Properties predicted by machine learning for materials that may not exist (not simulated directly).

Calculations on the KNbO$_3$–PbZr$_{0.5}$Hf$_{0.5}$O$_3$ heterointerface (substrate: SrHfO$_3$(001)) with an ML model of a dielectric-dependent hybrid + SOC (remark: this method failed a lab check) yield a barrier height for electrons going from KNbO$_3$ to PbZr$_{0.5}$Hf$_{0.5}$O$_3$ of 1.21 eV.
Calculations on the Sr$_{0.5}$Pb$_{0.5}$Sn$_{0.75}$Ti$_{0.25}$O$_3$–SrZr$_{0.5}$Hf$_{0.5}$O$_3$ heterointerface (substrate: Sr$_{0.5}$Pb$_{0.5}$SnO$_3$(001)) with an ML model of a dielectric-dependent hybrid + SOC (remark: this method failed a lab check) yield a barrier height for electrons going from Sr$_{0.5}$Pb$_{0.5}$Sn$_{0.75}$Ti$_{0.25}$O$_3$ to SrZr$_{0.5}$Hf$_{0.5}$O$_3$ of 1.17 eV.
With an ML model of a dielectric-dependent hybrid + SOC, we obtain for β-Al0.75In0.5Ga0.75O3/β-Al0.25In0.5Ga1.25O3 on β-Ga2O3(−201) (remark: this method failed a lab check) a barrier height for electrons going from β-Al$_{0.75}$In$_{0.5}$Ga$_{0.75}$O$_3$ to β-Al$_{0.25}$In$_{0.5}$Ga$_{1.25}$O$_3$ of -0.24 eV.
Calculations on the SrHfO$_3$–PbZrO$_3$ heterointerface (substrate: KNbO$_3$(001)) with an ML model of a dielectric-dependent hybrid + SOC (remark: this method failed a lab check) yield a barrier height for electrons going from SrHfO$_3$ to PbZrO$_3$ of -1.97 eV.